According to ML-DD-r²SCANH with spin-orbit coupling, CsPrS2 (space group P6_3/mmc, no. 194) (remark: 4f levels left out) has an excess of the least direct gap over the band gap by DD-r2SCANH of 0.393 eV.